Surrogate-model predictions

| Crystal | Method | Remark | Work of separation [J/m²] |
|---|---|---|---|
| C2/m Nb6C5(110) on I-42d AgInSe2(101) | ML-predicted r2SCAN+rVV10 | this method failed a lab check: work of separation | 2.25 |
| Co2MnSi(111)/Ag3PSe4(010) | ML-predicted r2SCAN+rVV10 | this method failed a lab check: work of separation | 2.19 |
| TmTl(111)/IrGe4(0001) | ML-predicted r2SCAN+rVV10 | - | 2.68 |
| CrO2(101)/PdSi(101) | ML-predicted r2SCAN+rVV10 | - | 1.83 |